Machine-learning estimates, not calculations

* P-4m2 InGaP<sub>2</sub>(100) [zincblende (110)]/P-4m2 Si<sub>3</sub>Ge(112) [diamond structure (110)] stack: ML-estimated r2SCAN+rVV10 separation work 2.65 J/m²
* P4/nmm lanthanum copper oxyselenide (100)/Fm-3m sodium bromide (110) stack: ML-estimated r2SCAN+rVV10 separation work 0.5 J/m²
* Pm-3m scandium trialuminide (100)/I4/mmm molybdenum disilicide (110) stack: ML-estimated r2SCAN+rVV10 separation work 2.94 J/m²
* P6/mmm SrPd<sub>5</sub>(10-10)/R-3m yttrium oxyfluoride (0001) stack: ML-estimated r2SCAN+rVV10 (remark: this method failed a lab check: work of separation) separation work 0.64 J/m²
* P-6m2 MoC(10-11) on I4/mmm TiAl3(101): ML-estimated r2SCAN+rVV10 separation work 3.54 J/m²
* P4/nmm zirconium silicon sulfide (001)/P-3m1 calcium magnesium nitride (0001) stack: ML-estimated r2SCAN+rVV10 (remark: this method failed a lab check: work of separation) separation work 0.71 J/m²
* F-43m aluminum antimonide (110)/Pnnm ruthenium diantimonide (010) stack: ML-estimated r2SCAN+rVV10 separation work 1.38 J/m²
* P6<sub>3</sub>/mmc InGaO<sub>3</sub>(0001)/R-3m RbNdO<sub>2</sub>(10-14) stack: ML-estimated r2SCAN+rVV10 separation work 1.31 J/m²
* Pm-3m BaMoO<sub>3</sub>(111)/Cmcm indium vanadate (010) stack: ML-estimated r2SCAN+rVV10 (remark: this method failed a lab check: work of separation) separation work 2.53 J/m²
* Pm-3m lanthanum aluminate (110)/P6<sub>3</sub>/mmc barium nickelate (10-10) stack: ML-estimated r2SCAN+rVV10 separation work 0.98 J/m²
* CuAu(101) on top of indium oxide (0001) (corundum structure): ML-estimated r2SCAN+rVV10 (remark: this method failed a lab check: a work of adhesion's change between two substrates) ideal work of separation (W<sub>sep</sub>) 1.25 J/m²
* P6/mmm ScB2(11-20) on P4/mmm K2PtCl4(201): ML-estimated r2SCAN+rVV10 (remark: this method failed a lab check: work of separation) separation work 0.66 J/m²
* C2/m Ni<sub>3</sub>Sn<sub>4</sub>(001)/I4<sub>1</sub>/a barium molybdate (001) stack: ML-estimated r2SCAN+rVV10 (remark: this method failed a lab check: work of separation) separation work 0.57 J/m²
* Pnma dicobalt silicide (001)/P4/mmm FeNi(100) stack: ML-estimated r2SCAN+rVV10 separation work 5.45 J/m²
* Pmmn copper monotelluride (001)/Pnma titanium monoboride (101) stack: ML-estimated r2SCAN+rVV10 separation work 2.4 J/m²
* Pm-3m VTc(111)/P-3m1 MgO<sub>2</sub>H<sub>2</sub>(0001) stack: ML-estimated r2SCAN+rVV10 (remark: this method failed a lab check: work of separation) separation work 0.9 J/m²